# Output of a DFT surrogate for materials that may not exist

ML-r2SCAN+rVV10 gives Sm2Cu6H3S5F5 in Ima2 a shear modulus of 31 GPa. ML-r2SCAN+rVV10 gives Hf11Sb22Te67 glass (at.%) (remark: a learned potential made the glass) a formation energy of -0.2 eV/atom. ML-r2SCAN+rVV10 with HSE06 band edges predicts that trigonal CdAs2O6 (10-11) deposited on tetragonal CuGaS2 (101) has a valence offset (film less substrate) of -3.1 eV. ML-HSE06 gives O on As's site in K3Ag3As2 in R-3m (remark: further charges may be stable) a transition level above valence band (+1/0) of 1.2 eV. ML-r2SCAN+U predicts that Tl2Cu6AgP3O12 in P-3m1 (at 300 K) has an isotopically pure lattice thermal conductivity of 0.6 W/(m K). ML-r2SCAN gives Ta0.6Sr0.4O1.55N0.23 glass (remark: a learned potential made the glass) a formation energy of -2.8 eV/atom. ML-r2SCAN+rVV10 predicts that a hexagonal BaAg5 (10-10)/zircon-type YVO4 (110) stack (remark: this method failed a lab check) has a work of separation of 0.9 J/m². ML-r2SCAN predicts that neutral v_{O} in NaV6Si8O24 in C2/m (O-rich) has a formation energy of 5.6 eV.